Estimates, from a fitted model

Columns: ML-estimated band gap [eV]; ML-estimated Debye θ [kelvin]; ML-estimated Young modulus [gigapascals]; ML-estimated enthalpy of formation ΔH_f [eV per atom]; ML-estimated T_m [K]
Li2CrInSe4 is 1.37 245 63 -0.97 1200
Mg3ZnTe4 is 2.96 203 39 -0.94 1400
SmSeF is 2.24 305 120 -3.14 1800
NdZn3P3 is 0.50 352 110 -0.74 1500
AlAgGeSe4 is 2.22 215 50 -0.57 1000
Ag2Br3O13TeV is 2.34 234 41 -0.56 620
NaDy6YS3O20 is 6.46 406 130 -3.06 1700
Na2Si3NiO8 is 4.90 516 90 -2.70 1400
Zn0.95Sr0.05Cr2S4 is 1.68 367 110 -0.99 1700
MgSi0.2Ti0.8O3 is 3.89 700 230 -3.23 1800
KMn2SbS6 is 1.59 233 37 -0.75 990
Ba3Gd0.02Dy1.98As4S16 is 2.49 227 41 -1.17 1100
R-3 Si0.2Ge0.8InTe3 is 0.92 165 36 -0.26 850
Nd2SrP2Te4Se3 is 1.11 195 49 -1.16 1200
Pr2Hf3Ti3Te2O19 is 3.15 371 130 -3.05 1800
B5.85O0.15P is 3.26 1243 450 -0.41 2400